Machine-learning estimates, not calculations

[ML-HSE06] c-Si, nearest-neighbor pair of a Fe_i interstitial and nitrogen at a silicon site (remark: shallow levels aren't counted): transition level above valence band (0/-1) = 1.1 eV
[ML-predicted HSE06] 4H-SiC (P63mc), substitutional Cl on the Si site as a nearest neighbour of the Cu_i defect (remark: shallow levels aren't counted): ε(-1/-2) above the valence band maximum = 2.99 eV
[surrogate HSE06] wurtzite BeO (P63mc), substitutional F on the O sublattice paired with Y on the Be site (remark: shallow levels aren't counted): position of the +2/0 level above the VBM = 6.03 eV
[ML-HSE06] wurtzite GaN, Cl occupying one N site adjacent to In occupying one Ga site (remark: shallow levels aren't counted): ε(+2/0) − E_V = 2.89 eV
[estimated HSE06] α-quartz SiO2, nearest-neighbor pair of Na replacing a Si atom and Al in place of one Si atom (remark: shallow levels aren't counted): thermodynamic 0/-1 level above the valence band = 2.24 eV
[estimated HSE06] zircon-type HfSiO4, Ti_Hf-Na_i complex (remark: shallow levels aren't counted): transition level above valence band (+1/0) = 3.21 eV
[surrogate HSE06] monoclinic HfO2 (P21/c), Cd_Hf substitutional defect adjacent to the Si-on-Hf substitution (remark: shallow levels aren't counted): E(-1/-2) − E_VBM = 1.39 eV
[surrogate HSE06] α-Al2O3, nearest-neighbor pair of a Cr_i interstitial and substitutional C on the Al sublattice (remark: shallow levels aren't counted): transition level above valence band (+4/+3) = 1.09 eV
[ML-HSE06] bixbyite In2O3, I on O's site next to Se on O's site (remark: shallow levels aren't counted): transition level above valence band (+5/+3) = 0.39 eV
[ML-predicted HSE06] C (Fd-3m), one Li atom in place of a host C atom and the P_C substitutional defect side by side (remark: shallow levels aren't counted): energy of the -1/-2 transition above the valence band top = 3.42 eV
[estimated HSE06] Hf0.5Zr0.5O2 in hafnia's polar orthorhombic form, with Hf and Zr in alternate (001) planes, C_O substitution paired with substitutional Cd on the Zr sublattice (remark: shallow levels aren't counted): E(0/-2) − E_VBM = 3.61 eV
[estimated HSE06] germanium, iron interstitial paired with a potassium interstitial (remark: shallow levels aren't counted): transition level above valence band (+2/+1) = 0.21 eV
[estimated HSE06] beta-Ga2O3, Li_Ga-Mo_Ga pair (remark: shallow levels aren't counted): -1/-2 ionization level above the VBM = 4.08 eV
[estimated HSE06] wurtzite AlN, Sc on Al's site next to Zr on Al's site (remark: shallow levels aren't counted): +1/0 charge-state transition energy above the VBM = 4.26 eV
[estimated HSE06] h-BN, one P atom in place of a host B atom with substitutional P on the B site as its nearest neighbour (remark: shallow levels aren't counted): +2/+1 level, VBM-referenced = 2.96 eV
[estimated HSE06] romarchite (SnO), Al atom occupying a Sn site next to a Li atom at an interstitial site (remark: shallow levels aren't counted): transition level above valence band (+1/0) = 0.03 eV